Calculated results with some random noise added

- monoclinic ZrO2 (P21/c), Al_Zr-F_i pair: approximate HSE06 (remark: Al_Zr–F_i can rearrange into a lower defect; F_i can rearrange into a lower defect) pair binding energy (Al_Zr(-1) + F_i(-1) → Al_Zr–F_i(-2)) 0.19 eV
- 4H-SiC, vacant Si site beside a vacancy on the C site: approximate HSE06 (remark: v_Si can rearrange into a lower defect) complex binding energy, v_C(+2) + v_Si(-1) → v_C–v_Si(+1) 2.73 eV
- monoclinic HfO2, complex of Sn on the Hf site and an extra, interstitial O atom: approximate HSE06 association energy for Sn_Hf(0) + O_i(+2) → Sn_Hf–O_i(+2) 0.11 eV
- silicon, B on Si's site next to Sb on Si's site: approximate HSE06 charge-neutral pair binding energy 1.55 eV
- α-Al2O3, Ca atom occupying an Al site paired with a Zr_Al substitution: approximate HSE06 complex binding energy, Ca_Al(0) + Zr_Al(+1) → Ca_Al–Zr_Al(+1) 0.7 eV
- Hf0.5Zr0.5O2 in hafnia's polar orthorhombic form, with Hf and Zr in alternate (001) planes, Al_Zr substitutional defect with N at a site normally held by O as its nearest neighbour: approximate HSE06 energy lowering upon pairing, Al_Zr(-1) + N_O(0) → Al_Zr–N_O(-1) 0.86 eV
- bixbyite In2O3, Ge_In-W_In complex: approximate HSE06 reaction energy gain for Ge_In(+1) + W_In(+3) + 2 e⁻ → Ge_In–W_In(+2) -0.28 eV
- α-quartz SiO2, complex of a B_Si substitution and a hydrogen atom at an interstitial site: approximate HSE06 (remark: B_Si–H_i(-2) is lower with its parts further apart; the host may rearrange around B_Si–H_i(-2)) binding energy (positive if they attract) (B_Si(-1) + H_i(-1) → B_Si–H_i(-2)) -1.01 eV